{"compound": "ErSi on SiGe(001)", "method": "ML-r2SCAN with HSE06 band edges", "remark": "this method failed a lab check; 4f levels left out", "n-SBH [eV]": 0.52}
{"compound": "VPt on ZnO(0001)", "method": "ML-r2SCAN with HSE06 band edges", "remark": "this method failed a lab check", "n-SBH [eV]": -0.67}
{"compound": "Ni4B3 on Si(001)", "method": "ML-r2SCAN with HSE06 band edges", "remark": "this method failed a lab check", "n-SBH [eV]": 0.54}
{"compound": "β-Ga₂O₃(100) with a TaPt₂ overlayer", "method": "ML-r2SCAN with HSE06 band edges", "remark": "this method failed a lab check", "n-SBH [eV]": 0.56}
{"compound": "ZrRu2 on InP(001)", "method": "ML-r2SCAN with HSE06 band edges", "remark": "this method failed a lab check", "n-SBH [eV]": 0.28}
{"compound": "GaN(000-1) with a HfCo overlayer", "method": "ML-r2SCAN with HSE06 band edges", "remark": "this method failed a lab check", "n-SBH [eV]": 0.60}
{"compound": "AlGaN₂(10-10) with a ScCu₂Ga overlayer", "method": "ML-r2SCAN with HSE06 band edges", "remark": "this method failed a lab check", "n-SBH [eV]": 1.68}
{"compound": "c-BN(001) with a Hf₅Sn₃ overlayer", "method": "ML-r2SCAN with HSE06 band edges", "remark": "this method failed a lab check", "n-SBH [eV]": 3.03}
{"compound": "diamond(111) with a FeB₄ overlayer", "method": "ML-r2SCAN with HSE06 band edges", "remark": "this method failed a lab check", "n-SBH [eV]": 4.55}
{"compound": "Pd5B2 on AlSb(110)", "method": "ML-r2SCAN with HSE06 band edges", "remark": "this method failed a lab check", "n-SBH [eV]": 0.96}
{"compound": "GaN(10-10) with a TiC overlayer", "method": "ML-r2SCAN with HSE06 band edges", "remark": "this method failed a lab check", "n-SBH [eV]": 0.65}
{"compound": "AlP(001) with an YB₂ overlayer", "method": "ML-r2SCAN with HSE06 band edges", "remark": "this method failed a lab check", "n-SBH [eV]": 0.52}
{"compound": "4H-SiC(0001) with a TaRh₃ overlayer", "method": "ML-r2SCAN with HSE06 band edges", "remark": "this method failed a lab check", "n-SBH [eV]": 1.72}
{"compound": "AlAs(110) with a NbZn₃ overlayer", "method": "ML-r2SCAN with HSE06 band edges", "remark": "this method failed a lab check", "n-SBH [eV]": 0.89}
{"compound": "ScB12 on 6H-SiC(0001)", "method": "ML-r2SCAN with HSE06 band edges", "remark": "this method failed a lab check", "n-SBH [eV]": 0.81}
{"compound": "InP(110) with a TiCr₂ overlayer", "method": "ML-r2SCAN with HSE06 band edges", "remark": "this method failed a lab check", "n-SBH [eV]": 0.32}
{"compound": "AlGaAs₂(110) with an Au₃Cu overlayer", "method": "ML-r2SCAN with HSE06 band edges", "remark": "this method failed a lab check", "n-SBH [eV]": 1.10}
{"compound": "Ga₂AsSb(001) with an ErGa₃ overlayer", "method": "ML-r2SCAN with HSE06 band edges", "remark": "this method failed a lab check; 4f levels left out", "n-SBH [eV]": -0.07}
{"compound": "Ge(100) with a TiB₂ overlayer", "method": "ML-r2SCAN with HSE06 band edges", "remark": "this method failed a lab check", "n-SBH [eV]": 0.56}
{"compound": "V2H on SiGe(110)", "method": "ML-r2SCAN with HSE06 band edges", "remark": "this method failed a lab check", "n-SBH [eV]": 0.62}
{"compound": "Ti4P3 on AlGaAs2(001)", "method": "ML-r2SCAN with HSE06 band edges", "remark": "this method failed a lab check", "n-SBH [eV]": 0.92}
{"compound": "AlN(0001) with a Pt₂Ga₃ overlayer", "method": "ML-r2SCAN with HSE06 band edges", "remark": "this method failed a lab check", "n-SBH [eV]": 2.90}
{"compound": "NiSb2 on N-terminated diamond(001)", "method": "ML-r2SCAN with HSE06 band edges", "remark": "this method failed a lab check", "n-SBH [eV]": 3.23}
{"compound": "AlGaN₂(000-1) with a Be₅Au overlayer", "method": "ML-r2SCAN with HSE06 band edges", "remark": "this method failed a lab check", "n-SBH [eV]": 1.77}
{"compound": "Ge(110) with a ScSb overlayer", "method": "ML-r2SCAN with HSE06 band edges", "remark": "this method failed a lab check", "n-SBH [eV]": 0.49}
{"compound": "AlN(10-10) with a VP overlayer", "method": "ML-r2SCAN with HSE06 band edges", "remark": "this method failed a lab check", "n-SBH [eV]": 2.46}
{"compound": "CdS(0001) with a CuAl overlayer", "method": "ML-r2SCAN with HSE06 band edges", "remark": "this method failed a lab check", "n-SBH [eV]": -0.08}
{"compound": "IrGa on AlN(0001)", "method": "ML-r2SCAN with HSE06 band edges", "remark": "this method failed a lab check", "n-SBH [eV]": 2.79}
{"compound": "Mg2La on c-BN(110)", "method": "ML-r2SCAN with HSE06 band edges", "remark": "this method failed a lab check", "n-SBH [eV]": 2.54}
{"compound": "GaN(000-1) with a TiB overlayer", "method": "ML-r2SCAN with HSE06 band edges", "remark": "this method failed a lab check", "n-SBH [eV]": 0.27}
{"compound": "V3Sn on InAs(110)", "method": "ML-r2SCAN with HSE06 band edges", "remark": "this method failed a lab check", "n-SBH [eV]": -0.43}
{"compound": "ZnTe(001) with a Pd₅B₂ overlayer", "method": "ML-r2SCAN with HSE06 band edges", "remark": "this method failed a lab check", "n-SBH [eV]": 1.25}